Estimates for ideal, clean interfaces

When C15 LuIr2(111) on a tetragonal CoPt(001) substrate is calculated with surrogate r2SCAN+rVV10, the interfacial work of separation is 4.5 J/m^2. We ran surrogate r2SCAN+rVV10 on Pm-3m LaCd(110) on Cmcm AgCuS(010) (remark: this method failed a lab check: work of separation) and found that its interfacial work of separation is 2 J/m^2. We ran surrogate r2SCAN+rVV10 on orthorhombic ScSi(111) on a trigonal SrMg2As2(10-11) substrate (remark: this method failed a lab check: work of separation) and found that its interfacial work of separation is 1 J/m^2. We ran surrogate r2SCAN+rVV10 on Im-3m Mo(111) on Fm-3m SnTe(100) (remark: this method failed a lab check: work of separation) and found that its interfacial work of separation is 2.7 J/m^2. When Pnnm Zr2Se(010) on Pbcn Mo2C(101) is calculated with surrogate r2SCAN+rVV10, the interfacial work of separation is 3.8 J/m^2. When Pbam Bi2Al4O9(010) on P21/m ZrSe3(001) is calculated with surrogate r2SCAN+rVV10, the interfacial work of separation is 0.2 J/m^2. We ran surrogate r2SCAN+rVV10 on P6/mmm YCu5(11-21) on P6222 TaGe2(10-11) and found that its interfacial work of separation is 3.1 J/m^2. We ran surrogate r2SCAN+rVV10 on the Tl(0001)/SnO(001) (litharge type) interface (remark: this method failed a lab check: a work of adhesion's change between two substrates) and found that its interfacial work of separation is 0.4 J/m^2. When cubic NiAl(110) on a monoclinic NiPS3(001) substrate is calculated with surrogate r2SCAN+rVV10 (remark: this method failed a lab check: work of separation), the interfacial work of separation is 0.4 J/m^2. We ran surrogate r2SCAN+rVV10 on Fd-3m MgCu2(110) on Pm-3m TiRu(110) and found that its interfacial work of separation is 3.5 J/m^2. When hexagonal Ti(10-11) on an orthorhombic Mo2C(101) substrate is calculated with surrogate r2SCAN+rVV10, the interfacial work of separation is 5.3 J/m^2. We ran surrogate r2SCAN+rVV10 on the Li(110)/Ti-terminated Ti5Si3(10−11) (Mn5Si3 type) interface (remark: this method has passed no lab check, and failed one on pairs that react) and found that its interfacial work of separation is 1.9 J/m^2. When NaTl-type LiGa(100) on a tetragonal CdZnTe2(112) [zincblende (110)] substrate is calculated with surrogate r2SCAN+rVV10 (remark: this method failed a lab check: work of separation), the interfacial work of separation is 0.8 J/m^2. When P-4m2 Si3Ge(210) [diamond structure (310)] on R-3m KTbS2(10-14) is calculated with surrogate r2SCAN+rVV10, the interfacial work of separation is 0.8 J/m^2. When orthorhombic BaZnF4(110) on a monoclinic Ga4GeO8(001) substrate is calculated with surrogate r2SCAN+rVV10, the interfacial work of separation is 0.8 J/m^2. We ran surrogate r2SCAN+rVV10 on Hf(0001) on N-ended Ti3AlN(111) (antiperovskite structure) (remark: this method has passed no lab check, and failed one on pairs that react) and found that its interfacial work of separation is 4.2 J/m^2. When hexagonal VP(10-10) on an orthorhombic AuSn4(001) substrate is calculated with surrogate r2SCAN+rVV10, the interfacial work of separation is 1.3 J/m^2. When hexagonal WC(10-10) on a rhombohedral Ba2BiSbO6(10-14) substrate is calculated with surrogate r2SCAN+rVV10 (remark: this method failed a lab check: work of separation), the interfacial work of separation is 1.6 J/m^2. We ran surrogate r2SCAN+rVV10 on Pm-3m YMg(110) on Fm-3m Ni(111) and found that its interfacial work of separation is 3.6 J/m^2. When Re(0001) on MgB2(10−11) (aluminium diboride structure) is calculated with surrogate r2SCAN+rVV10 (remark: this method has passed no lab check, and failed one on pairs that react), the interfacial work of separation is 4.1 J/m^2. We ran surrogate r2SCAN+rVV10 on orthorhombic Cr3C2(001) on a tetragonal ScPO4(110) substrate (remark: this method failed a lab check: work of separation) and found that its interfacial work of separation is 1.2 J/m^2. When tetragonal V8N(100) on a δ-UO3(110) substrate is calculated with surrogate r2SCAN+rVV10 (remark: this method failed a lab check: work of separation), the interfacial work of separation is 3.6 J/m^2. When hexagonal PtSb(10-10) on a hcp Tl(0001) substrate is calculated with surrogate r2SCAN+rVV10, the interfacial work of separation is 1 J/m^2. We ran surrogate r2SCAN+rVV10 on orthorhombic TiSi(110) on a β-W(110) substrate and found that its interfacial work of separation is 5.5 J/m^2. We ran surrogate r2SCAN+rVV10 on cubic CoAl(100) on a β-W(100) substrate and found that its interfacial work of separation is 6.2 J/m^2. We ran surrogate r2SCAN+rVV10 on hexagonal Zr3Al3C5(0001) on a cubic LaCd(110) substrate and found that its interfacial work of separation is 2.1 J/m^2. We ran surrogate r2SCAN+rVV10 on hexagonal LaGa2(0001) on a rhombohedral Zr3O(0001) substrate and found that its interfacial work of separation is 3.4 J/m^2. We ran surrogate r2SCAN+rVV10 on the Rh(001)/Ga2O3(0001) (corundum structure) interface (remark: this method failed a lab check: a work of adhesion's change between two substrates) and found that its interfacial work of separation is 1.5 J/m^2. We ran surrogate r2SCAN+rVV10 on tetragonal CoGa3(100) on a cubic Xe(100) substrate (remark: this method failed a lab check: work of separation) and found that its interfacial work of separation is 0.2 J/m^2. When the Li(110)/Zr-terminated Zr2SnC(0001) (211 MAX type) interface is calculated with surrogate r2SCAN+rVV10 (remark: this method has passed no lab check, and failed one on pairs that react), the interfacial work of separation is 2 J/m^2. We ran surrogate r2SCAN+rVV10 on cubic ThN(100) on an orthorhombic HfSi(210) substrate and found that its interfacial work of separation is 2.1 J/m^2. We ran surrogate r2SCAN+rVV10 on Pm-3m TiIr3(100) on Fm-3m BaTe(100) (remark: this method failed a lab check: work of separation) and found that its interfacial work of separation is 1.7 J/m^2.